Compound & Symmetry & Method & Plasma frequency ω_p [eV] \\
\hline
PtTa2HfC2 & P6_3/mmc & ML-r2SCAN & 4.21 \\
AlZn2Pt2RhSc3 & Amm2 & ML-r2SCAN & 3.67 \\
PtPd2Y5 & I4/mcm & ML-r2SCAN & 2.16 \\
Sn3GaIn & P3m1 & ML-r2SCAN & 7.00 \\
Ir4Sn3InNb6Mn2 & Pmmm & ML-r2SCAN & 2.53 \\
Ga2Ag3Sc2 & C2/m & ML-r2SCAN & 3.80 \\
Sr3Ca3Ni4Bi3Sb3 & Cmcm & ML-r2SCAN+rVV10 & 2.29 \\
Rb6At2Br3 & P1 & ML-r2SCAN+rVV10 & 0.91 \\
Al2Pd3Hf & P-3m1 & ML-r2SCAN & 4.37 \\
ScNb4B2 & Cmmm & ML-r2SCAN & 4.41 \\
ZnPt3La4 & Pmm2 & ML-r2SCAN & 3.94 \\
CuCr4S8 & F-43m & ML-r2SCAN & 1.78 \\
ZrRuRhIn & F-43m & ML-r2SCAN & 1.51 \\
Ca3Al2Ni6W & P3m1 & ML-r2SCAN & 3.10 \\
Rh2Cs3O6 & R-3 & ML-r2SCAN & 0.82 \\
RhCuIn4NbZr & P4/mmm & ML-r2SCAN & 3.80 \\